# Surrogate-model predictions for real and hypothetical materials

ML-r2SCAN+U+rVV10 predicts that Co3F8 (Cc) has an estimated least direct gap of 1.13 eV. ML-r2SCAN+rVV10 predicts that BaCaS4 (P4/nbm) (at 300 K) has a frequency below which heat is carried (50%) of 52.7 cm-1.